# Output of a DFT surrogate (not first-principles results)

At the ML-r²SCAN level, Co15In4Ga (space group No. 123) shows a daylight through a 10 nm film of 26.9 %. According to ML-r²SCAN, BaAg2SiO4 (space group I222) has a transverse sound speed of 2.19 km/s. At the ML-r²SCAN level, Zn2SiFe3 (space group No. 44) shows a longitudinal sound speed of 5.51 km/s. According to ML-r2SCAN+rVV10 with HSE06 band edges, S on the W site in Ga2Te7W9S12 (space group No. 2) (remark: further charges may be stable) has a transition level below conduction band (0/-1) of 0.33 eV. At the ML-r2SCAN+rVV10 with HSE06 band edges level, a cubic RbF(100)/monoclinic Ba2Bi2O5(100) stack shows a conduction offset (film less substrate) of 2.03 eV. At the ML-r2SCAN shifted to the HSE06 gap level, Ag2TlRh3F12 (space group R-3m) shows an efficiency of an ideal solar cell 0.5 μm thick by direct absorption of 3.9 %. At the ML-r2SCAN+rVV10 level, the (116) ZnIn2GeN4 surface (space group No. 82) shows a predicted gap at face of 0.49 eV. According to ML-r²SCAN, BiVMnO6 (space group No. 2) has a distance to the next conduction band of its spin of 0.09 eV. According to ML-r²SCAN, Se8Bi (space group No. 109) has a density of 5.31 g/cm³. According to ML-r²SCAN, BeIr2Se4 (space group No. 227) has a strongest infrared line's intensity of 173 km/mol. According to ML-r²SCAN, AuBaIrS4 (space group No. 15) has a highest phonon frequency of 412 cm-1. According to ML-r2SCAN+rVV10, SrCaPtAl (space group R3m) has a states at Fermi level of 0.75 per eV per atom.